ML-r2SCAN with hybrid band edges predicts that amorphous Al0.8Zr0.2O1.6 on Ga2AsP (remark: a learned potential made the glass; this method failed a lab check) has an electron barrier of 1.90 eV.